Q: What does ML-r2SCAN give for BaSr2La2Mg3 (C2/m)?
A: The free-carrier plasma frequency is 2.0 eV.